Surrogate-model predictions

formula; theory; remark; result
Sr(111) on Ga2O3(11−20) (corundum structure); surrogate r2SCAN+rVV10; this method failed a lab check: a work of adhesion's change between two substrates; interface separation energy 2.41 J/m^2
TiAl3-type NbGa₃ (001)/cubic KCl (100); surrogate r2SCAN+rVV10; this method failed a lab check: work of separation; work of separation per unit area 0.37 J/m^2
cubic Rb₂TeCl₆ (100)/orthorhombic GeAsSe (001); surrogate r2SCAN+rVV10; -; work of separation per unit area 0.15 J/m^2
tetragonal Ta₂Ni (101)/tetragonal CuAl₂ (110); surrogate r2SCAN+rVV10; -; work of separation per unit area 4.1 J/m^2
cubic Co₂MnSi (110)/cubic Pd₃Sn (110); surrogate r2SCAN+rVV10; -; work of separation per unit area 3.71 J/m^2
orthorhombic Nb₃B₄ (101)/SiO₂ (001) (I-42d); surrogate r2SCAN+rVV10; this method failed a lab check: work of separation; work of separation per unit area 2.18 J/m^2
rhombohedral CdCN₂ (11-20)/monoclinic HfSe₃ (001); surrogate r2SCAN+rVV10; -; work of separation per unit area 0.37 J/m^2
P-3m1 ZrTe2(0001) on Fm-3m Rh(111); surrogate r2SCAN+rVV10; -; work of separation per unit area 1.52 J/m^2
I-43d Y2C3(110) on P4/nmm AgLaOS(001); surrogate r2SCAN+rVV10; this method failed a lab check: work of separation; work of separation per unit area 2.32 J/m^2
emplectite BiCuS₂ (001)/rhombohedral RbHoS₂ (10-14); surrogate r2SCAN+rVV10; -; work of separation per unit area 0.52 J/m^2
Pnma NiSi(001) on Im-3m Ta(110); surrogate r2SCAN+rVV10; -; work of separation per unit area 4.28 J/m^2
P-421c Pd4S(001) on Pm-3n Nb3Te(110); surrogate r2SCAN+rVV10; -; work of separation per unit area 5.39 J/m^2
Ca (001)/calcite-structured CaCO₃ (10−14) interface; surrogate r2SCAN+rVV10; this method failed a lab check: a work of adhesion's change between two substrates; interface separation energy 0.85 J/m^2
Im-3m V(100) on Fd-3m Fe3O4(100); surrogate r2SCAN+rVV10; -; work of separation per unit area 4.34 J/m^2
hexagonal YSi₂ (11-20)/rhombohedral KErS₂ (0001); surrogate r2SCAN+rVV10; this method failed a lab check: work of separation; work of separation per unit area 0.37 J/m^2
F-43m InP(110) on Pnma SrZrO3(001); surrogate r2SCAN+rVV10; -; work of separation per unit area 1.25 J/m^2